Estimates for ideal, clean interfaces

According to ML-r2SCAN+rVV10, an orthorhombic NiSi(011)/orthorhombic GeAsSe(001) junction (remark: this method failed a lab check: work of separation) has an ideal work of separation (W_sep) of 0.55 J/m².

According to ML-r2SCAN+rVV10, Pm-3m SrZrO3(110) on I-42d AgInS2(110) has an ideal work of separation (W_sep) of 1.12 J/m².

According to ML-r2SCAN+rVV10, a cubic Laves phase NdPt2(111)/orthorhombic Ti6Ge5(110) junction has an ideal work of separation (W_sep) of 3.25 J/m².

At the ML-r2SCAN+rVV10 level, P6/mmm HfB2(0001) on P63/mmc Co(0001) shows an ideal work of separation (W_sep) of 4.89 J/m².